Surrogate-model predictions

ML-estimated r2SCAN+rVV10 run on cubic La(111) on an orthorhombic PbO(100) substrate (remark: this method failed a lab check: work of separation) finished: work of separation per unit area = 0.75 J/m2
ML-estimated r2SCAN+rVV10 run on cubic KBr(100) on a cubic YNiBi(100) substrate finished: work of separation per unit area = 0.66 J/m2
ML-estimated r2SCAN+rVV10 run on Pm-3n Mo3Ga(100) on I4/mmm NbPd3(001) finished: work of separation per unit area = 4.62 J/m2
ML-estimated r2SCAN+rVV10 run on cubic MgAg(110) on a cubic AlP(100) substrate (remark: this method failed a lab check: work of separation) finished: work of separation per unit area = 1.34 J/m2